Machine-learning estimates, not calculations

ML-predicted r²SCAN+rVV10 predicts that Pnma TiSi(110) on Pm-3m SrTl(100) has a work of separation of 1.6 J m-2.

ML-predicted r²SCAN+rVV10 predicts that Nb5Te4(110) [I4/m] on VB2(10-12) [P6/mmm] has a work of separation of 1.9 J m-2.

ML-predicted r²SCAN+rVV10 gives MgCN2(01-12) [R-3m] on AlN(10-10) [P63mc] a work of separation of 2 J m-2.

ML-predicted r²SCAN+rVV10 gives SrTl(100) [Pm-3m] on LaZn(110) [Pm-3m] a work of separation of 1.6 J m-2.

ML-predicted r²SCAN+rVV10 predicts that TiB(001) [Pnma] on HfW2(110) [Fd-3m] has a work of separation of 5.1 J m-2.

ML-predicted r²SCAN+rVV10 gives Fe(110) [Im-3m] on Nb3Au(100) [Pm-3n] a work of separation of 4.3 J m-2.

ML-predicted r²SCAN+rVV10 gives P42/mnm MoO2(100) on R-3m MoB2(10-14) a work of separation of 2.1 J m-2.

ML-predicted r²SCAN+rVV10 gives PtAl(111) [P213] on WSi2(110) [I4/mmm] a work of separation of 3.4 J m-2.

ML-predicted r²SCAN+rVV10 gives Ta2AlC(0001) [P63/mmc] on AgInO2(01-12) [R-3m] (remark: this method failed a lab check: work of separation) a work of separation of 3.2 J m-2.

ML-predicted r²SCAN+rVV10 gives Pm-3m Pd3Sn(100) on R-3m SrCN2(01-12) (remark: this method failed a lab check: work of separation) a work of separation of 1 J m-2.

ML-predicted r²SCAN+rVV10 predicts that TiSe2(0001) [P-3m1] on SiC(111)A [F-43m] (remark: this method failed a lab check: work of separation) has a work of separation of 1.3 J m-2.

ML-predicted r²SCAN+rVV10 predicts that the Ni(111)–WB(110) interface (remark: this method has passed no lab check, and failed one on pairs that react) has a work of separation of 4.3 J m-2.

ML-predicted r²SCAN+rVV10 predicts that P63/mmc Co(0001) on I4/mmm MoSi2(101) has a work of separation of 4.3 J m-2.

ML-predicted r²SCAN+rVV10 gives the Pb(001)–YB2(10−11) interface (remark: this method has passed no lab check, and failed one on pairs that react) a work of separation of 1.4 J m-2.

ML-predicted r²SCAN+rVV10 gives Fe3O4(111) [Fd-3m] on WSe2(0001) [P63/mmc] (remark: this method failed a lab check: work of separation) a work of separation of 0.3 J m-2.

ML-predicted r²SCAN+rVV10 gives YSi2(10-10) [P6/mmm] on MoO2(100) [P42/mnm] a work of separation of 1.7 J m-2.

ML-predicted r²SCAN+rVV10 predicts that Cmcm NiB(110) on C2/m CuAl(001) has a work of separation of 3.3 J m-2.

ML-predicted r²SCAN+rVV10 predicts that K2S(110) [Fm-3m] on Si2N2O(110) [Cmc21] has a work of separation of 1.5 J m-2.

ML-predicted r²SCAN+rVV10 predicts that ZrSe3(001) [P21/m] on CaF2(110) [Fm-3m] has a work of separation of 0.3 J m-2.

ML-predicted r²SCAN+rVV10 predicts that Pt2Te3(0001) [R-3m] on ScTe(10-13) [P63/mmc] has a work of separation of 1.2 J m-2.

ML-predicted r²SCAN+rVV10 predicts that BiVO4(010) [Pbcn] on LiCl(100) [Fm-3m] has a work of separation of 0.7 J m-2.

ML-predicted r²SCAN+rVV10 gives Pm-3m ZrRu(100) on P63/mmc Ti2InN(0001) a work of separation of 5.3 J m-2.

ML-predicted r²SCAN+rVV10 gives YMg(110) [Pm-3m] on TiH2(112) [I4/mmm] a work of separation of 2.1 J m-2.

ML-predicted r²SCAN+rVV10 gives Ni(111) [Fm-3m] on LaZn5(10-10) [P6/mmm] a work of separation of 3.2 J m-2.